rhombohedral Ni3C(01-12) contact on trigonal Nd2O2Se(01-11) / ML-r2SCAN+rVV10 with HSE06 band edges (remark: this method failed a lab check; 4f levels left out) / n-type Schottky barrier 1.25 eV
cubic Nb3Pt(110) contact on orthorhombic Ca2Sn(100) / ML-r2SCAN+rVV10 with HSE06 band edges (remark: this method failed a lab check) / n-type Schottky barrier 0.18 eV